Surrogate-model predictions

BaZnF4(110) on top of BaTe2(101); estimated r2SCAN+rVV10; work of interfacial separation 0.82 J/m²
P42/mnm GeO2(110) on I-42d ZnGeAs2(110); estimated r2SCAN+rVV10; work of interfacial separation 0.46 J/m²
Hf(0001)/RuO2(110) interface; estimated r2SCAN+rVV10 (remark: this method has passed no lab check, and failed one on pairs that react); work of separation (WoS) 5.72 J/m²
LaZn(110) on top of PdHg(101); estimated r2SCAN+rVV10; work of interfacial separation 2.19 J/m²
Cu6Sn5(100) on top of Ta3Al2C(110); estimated r2SCAN+rVV10; work of interfacial separation 3.04 J/m²
HfMo2(100) on top of InGaAs2(100) [zincblende (110)]; estimated r2SCAN+rVV10 (remark: this method failed a lab check: work of separation); work of interfacial separation 3.27 J/m²
Pd(111) on top of TaB(010); estimated r2SCAN+rVV10; work of interfacial separation 5.48 J/m²
P4/mmm FePt(100) on Pnnm CuSe2(101); estimated r2SCAN+rVV10; work of interfacial separation 2.41 J/m²
Ti6O(10-10) on top of PdCu3(111); estimated r2SCAN+rVV10; work of interfacial separation 3.64 J/m²
Pt(001) on TaN-ended Ta2N(−12−11) (ε-Fe2N structure); estimated r2SCAN+rVV10 (remark: this method has passed no lab check, and failed one on pairs that react); work of separation (WoS) 5.37 J/m²
MnPt(001) on top of tetragonal ZrO2(100); estimated r2SCAN+rVV10 (remark: this method failed a lab check: work of separation); work of interfacial separation 1.58 J/m²
FeNi3(100) on top of HfW2(100); estimated r2SCAN+rVV10; work of interfacial separation 5.08 J/m²
β-W(100) on top of Pb(100); estimated r2SCAN+rVV10; work of interfacial separation 2.66 J/m²
TiAl3(001) on top of LaCuO3(01-12); estimated r2SCAN+rVV10; work of interfacial separation 7.62 J/m²
Re(10-10) on top of SmSI(0001); estimated r2SCAN+rVV10 (remark: this method failed a lab check: work of separation); work of interfacial separation 0.47 J/m²
ScPt3(110) on top of SrSnO3(001); estimated r2SCAN+rVV10 (remark: this method failed a lab check: work of separation); work of interfacial separation 2.31 J/m²
PdTe(0001) on top of MgI2(0001); estimated r2SCAN+rVV10 (remark: this method failed a lab check: work of separation); work of interfacial separation 0.45 J/m²
P63/mmc Mg(0001) on Fm-3m YB12(110); estimated r2SCAN+rVV10; work of interfacial separation 2.53 J/m²
NbRh3(100) on top of YH2(111); estimated r2SCAN+rVV10; work of interfacial separation 2.91 J/m²
Co(0001)/Ru-terminated RuSi(111) interface; estimated r2SCAN+rVV10 (remark: this method has passed no lab check, and failed one on pairs that react); work of separation (WoS) 3.61 J/m²
Ir2P(110) on top of Pt(110); estimated r2SCAN+rVV10; work of interfacial separation 4.42 J/m²
Ta2N(0001) on top of Cu3Au(111); estimated r2SCAN+rVV10; work of interfacial separation 4.24 J/m²
Y(0001)/YPO4(100) interface; estimated r2SCAN+rVV10 (remark: this method failed a lab check: a work of adhesion's change between two substrates); work of separation (WoS) 1.32 J/m²
C2/m CuAl(001) on Im-3m Ir3Ge7(100); estimated r2SCAN+rVV10; work of interfacial separation 2.59 J/m²
HoTl(110) on top of Sr2TiO4(001); estimated r2SCAN+rVV10 (remark: this method failed a lab check: work of separation); work of interfacial separation 1.3 J/m²
MgO(100) on top of Cu2HgSiTe4(001); estimated r2SCAN+rVV10; work of interfacial separation 0.52 J/m²
NiAs(10-11) on top of AlTi4N3(0001); estimated r2SCAN+rVV10; work of interfacial separation 4.55 J/m²
TiSi2(010) (Cmcm) on top of SrMg(110); estimated r2SCAN+rVV10; work of interfacial separation 2.19 J/m²
Cu(001)/SrHfO3(001) interface; estimated r2SCAN+rVV10 (remark: this method failed a lab check: a work of adhesion's change between two substrates); work of separation (WoS) 1.25 J/m²
Im-3m V(100) on Pm-3m SrTiO3(100); estimated r2SCAN+rVV10 (remark: this method failed a lab check: work of separation); work of interfacial separation 2.84 J/m²
P21/c HfO2(111) on P2/c InNbO4(010); estimated r2SCAN+rVV10; work of interfacial separation 1.38 J/m²
Pnma ZrPtGe(101) on P-3m1 Ta2C(10-10); estimated r2SCAN+rVV10; work of interfacial separation 4.34 J/m²